Estimated by a model fitted to DFT

Fd-3m LiGa(111) on Pnma MgB4(100) / ML-r2SCAN+rVV10 (remark: this method failed a lab check: work of separation) / ideal work of separation (W$_{sep}$) 1.64 J m⁻²